Approximate values from a learned model for possibly hypothetical materials.

We ran ML-r²SCAN on Ca₈Zn₂BMo₃Au (C2/m, No. 12) and found that its electronic DOS g(EF) is 0.60 per eV per atom.

When VCr2Ag9 (P4/mmm) is calculated with ML-r²SCAN, the bulk modulus under hydrostatic loading is 100 GPa.